suredaite (PbSnS3), Pb vacancy; ML-HSE06 (remark: further charges may be stable); (+1/0) donor level above the valence band: 0.46 eV
ScAuIn [P6_3/mmc, No. 194], (0001) slab; ML-r2SCAN; vacuum work function: 3.16 eV
Mg7ZnAg2Pd [P42/mmc]; ML-r2SCAN; bulk modulus B: 60 GPa
β-Ga2O3/β-Al0.25In0.5Ga1.25O3, strained to β-Al0.5Ga1.5O3 (001); an ML model of a dielectric-dependent hybrid+SOC (remark: this method failed a lab check); ΔEv (β-Ga2O3 relative to β-Al0.25In0.5Ga1.25O3): -0.25 eV